Neural-network predictions (not simulated directly)

amorphous Hf84Ni16 oxide by ML-r²SCAN (remark: a learned potential made the glass) → static dielectric constant 19.0
amorphous B70La30 oxide by ML-r²SCAN (remark: a learned potential made the glass) → static dielectric constant 10.4
amorphous Sn59Zn24W17 oxide by ML-r²SCAN (remark: a learned potential made the glass) → static dielectric constant 14.7
amorphous In0.75Lu0.25OxNy (N/(N+O) = 0.5) by ML-r²SCAN (remark: a learned potential made the glass) → static dielectric constant 19.1
amorphous Si46B41P13 oxide by ML-r²SCAN (remark: a learned potential made the glass) → static dielectric constant 3.79
amorphous S13Sb2Te85 by ML-r²SCAN (remark: a learned potential made the glass) → static dielectric constant 37.4
amorphous Zn0.4Sn0.34Ga0.26O1.47 by ML-r²SCAN (remark: a learned potential made the glass) → static dielectric constant 13.8
amorphous Ti0.58La0.42O1.79 by ML-r²SCAN (remark: a learned potential made the glass) → static dielectric constant 25.7